Machine-learning estimates, not calculations

[estimated r2SCAN+rVV10] C2/m NbAs2(001) on Fm-3m K2Te(110) (remark: this method failed a lab check: work of separation): work of separation = 0.77 J/m²
[estimated r2SCAN+rVV10] ZrGe₂(010) [Cmcm]/Nb₃Te₄(10-10) [P6₃/m]: work of separation = 1.94 J/m²
[estimated r2SCAN+rVV10] Pm-3m Ti3InN(111) on Pm-3m SrTl(111): work of separation = 2.24 J/m²
[estimated r2SCAN+rVV10] LiTl(100) [Pm-3m]/TiGa₃(112) [I4/mmm]: work of separation = 1.41 J/m²
[estimated r2SCAN+rVV10] Mo(110) [Im-3m]/CaCd₂As₂(0001) [P-3m1] (remark: this method failed a lab check: work of separation): work of separation = 2.11 J/m²
[estimated r2SCAN+rVV10] Ir(111) [Fm-3m]/CuS(0001) [P6₃/mmc]: work of separation = 2.24 J/m²
[estimated r2SCAN+rVV10] Na₂Te(110) [Fm-3m]/GeO₂(10-11) [P3₁21]: work of separation = 1.31 J/m²
[estimated r2SCAN+rVV10] MoSe₂(0001) [P6₃/mmc]/CrN(100) [Fm-3m]: work of separation = 0.72 J/m²
[estimated r2SCAN+rVV10] Sr(111)/Li₂O(111) interface (remark: this method failed a lab check: a work of adhesion's change between two substrates): work of separation = 0.27 J/m²
[estimated r2SCAN+rVV10] BaZrO₃(100) [Pm-3m]/Cu₂ZnGeTe₄(001) [I-4]: work of separation = 1.11 J/m²
[estimated r2SCAN+rVV10] BaO₂H₂(001) [P2₁/c]/RbCaF₃(100) [Pm-3m]: work of separation = 0.79 J/m²
[estimated r2SCAN+rVV10] Hf₂Te(001) [C2/m]/CsS(011) [Immm] (remark: this method failed a lab check: work of separation): work of separation = 0.41 J/m²